Machine-learning estimates, not calculations

formula, functional, remark, work of separation [J/m²]
hexagonal Hf3Al3C5 (0001)/anti-ThCr2Si2-type Gd2BiO2 (101), estimated r²SCAN+rVV10, -, 2
B2 HoMg (100)/cubic YbHg (100), estimated r²SCAN+rVV10, -, 2.7
monoclinic ZrTe3 (10-1)/orthorhombic Sr2Nb2O7 (010), estimated r²SCAN+rVV10, this method failed a lab check: work of separation, 0.4
film of Pb (001) on Nb-terminated aluminium diboride-type NbB2 (0001), estimated r²SCAN+rVV10, "this method has passed no lab check, and failed one on pairs that react", 2.6
cubic Laves phase NdPt2 (100)/cubic Mo3Si (100), estimated r²SCAN+rVV10, -, 3.8
Pm-3m TmIn3(110) on Im-3m W(100), estimated r²SCAN+rVV10, -, 3.4
hexagonal Pr (0001)/rhombohedral RbTbSe2 (11-20), estimated r²SCAN+rVV10, this method failed a lab check: work of separation, 1.2
orthorhombic ZrPtGe (001)/tetragonal MnGa (001), estimated r²SCAN+rVV10, -, 3.7